However they are worded, all statements below give machine-learned estimates of the named method's results, not calculations or measurements. Some random noise has been added.

Evaluating the best-site segregation energy for amorphous AlLaO3 on Ge(001) with Mg occupying one Ge site at the interface (remark: an idealized interface; a learned potential made the glass) with ML-predicted r2SCAN gives -1.80 eV.
The ML-predicted r2SCAN number for the segregation energy (final minus initial energy as the dopant leaves the semiconductor interior for the best interface site) of the Li_i defect at the boundary between Si(110) and a film of NiP3 (remark: an idealized interface) is -0.6 eV.
Our ML-predicted r2SCAN estimate of the best-site segregation energy for F at an interstitial site at the boundary between Si(001) and a film of amorphous Si0.7Ge0.3O2 (remark: an idealized interface; a learned potential made the glass) is about -3.3 eV.
The ML-predicted r2SCAN result for the solute segregation energy (energy with the dopant at its preferred interface site less that with it in the semiconductor) of one In atom in place of a host Ge atom placed at the ZrC (rock salt)-on-Ge(110) interface (remark: an idealized interface) is -0.99 eV.
Evaluating the interface segregation energy for an extra H atom between lattice sites at the interface between ScGe (CrB type) and Si(110) (remark: an idealized interface) with ML-predicted r2SCAN gives -1.3 eV.
The table lists the ML-predicted r2SCAN solute segregation energy (energy with the dopant at its preferred interface site less that with it in the semiconductor) for one Fe atom in an interstitial position at an interface site in the Sr5Ge3/Si(110) stack (remark: an idealized interface) as -1.28 eV.
Property: segregation energy (negative when the best interface site is more stable than a site inside the semiconductor); system: a single Co interstitial in the interfacial region of Mg (hcp)/Si(001) (remark: an idealized interface); ML-predicted r2SCAN value: -2.35 eV.
Evaluating the segregation energy for Zn at a site normally held by Si in the interfacial region of TiPdGe/Si(001) (remark: an idealized interface) with ML-predicted r2SCAN gives -1.87 eV.
